# Learned estimates of DFT results

compound & functional & remark & p-type Schottky barrier [eV] \\
\hline
ScNiGa2 on Si(111), with segregated Be & ML-r2SCAN with HSE06 band edges & this method failed a lab check & 0.74 \\
YCu2/β-Ga2O3 (001) stack & ML-r2SCAN with HSE06 band edges & this method failed a lab check & 4.33 \\
NbMnGe/c-BN (110) stack & ML-r2SCAN with HSE06 band edges & this method failed a lab check & 2.81 \\
Pt3Zn/AlN (0001) stack & ML-r2SCAN with HSE06 band edges & this method failed a lab check & 2.33 \\
PtIn2/H-terminated diamond (111) stack & ML-r2SCAN with HSE06 band edges & this method failed a lab check & 0.60 \\
Yb3Si5/BP (001) stack & ML-r2SCAN with HSE06 band edges & this method failed a lab check & 1.12 \\
HfNi2Ga/GaN (0001) stack & ML-r2SCAN with HSE06 band edges & this method failed a lab check & 2.51 \\
Ni2B on β-Ga2O3(010) & ML-r2SCAN with HSE06 band edges & this method failed a lab check & 3.59 \\
RuSb on AlSb(001) & ML-r2SCAN with HSE06 band edges & this method failed a lab check & 0.52 \\
TaNi2Ga/InP (110) stack & ML-r2SCAN with HSE06 band edges & this method failed a lab check & 1.08 \\
Hf2Au/CdTe (001) stack & ML-r2SCAN with HSE06 band edges & this method failed a lab check & 0.92 \\
W2B on InGaP2(110) & ML-r2SCAN with HSE06 band edges & this method failed a lab check & 1.10 \\
Pd5B2/Cd2SeTe (001) stack & ML-r2SCAN with HSE06 band edges & this method failed a lab check & 0.93 \\
Cu2Sb/Cd2SeTe (110) stack & ML-r2SCAN with HSE06 band edges & this method failed a lab check & 1.00 \\
NiAs2/Cd2SeTe (001) stack & ML-r2SCAN with HSE06 band edges & this method failed a lab check & 0.80 \\
Sc2Pt on 4H-SiC(0001) & ML-r2SCAN with HSE06 band edges & this method failed a lab check & 1.92 \\
NbPtSi/Si (111) stack, with Zn segregated at the interface & ML-r2SCAN with HSE06 band edges & this method failed a lab check & 0.50 \\
Zr5Pb3/O-terminated diamond (001) stack & ML-r2SCAN with HSE06 band edges & this method failed a lab check & 2.20 \\
LaTe on H-terminated diamond(110) & ML-r2SCAN with HSE06 band edges & this method failed a lab check & 0.97 \\
Zr2Ga/H-terminated diamond (111) stack & ML-r2SCAN with HSE06 band edges & this method failed a lab check & 0.78 \\
Zr2Rh/InGaAs2 (001) stack & ML-r2SCAN with HSE06 band edges & this method failed a lab check & 0.70 \\
Ni3B/Si (110) stack, with Te segregated at the interface & ML-r2SCAN with HSE06 band edges & this method failed a lab check & 0.81 \\
TiSb/4H-SiC (0001) stack & ML-r2SCAN with HSE06 band edges & this method failed a lab check & 2.21 \\
Sm/AlGaN2 (10-10) stack & ML-r2SCAN with HSE06 band edges & this method failed a lab check; 4f levels left out & 2.58 \\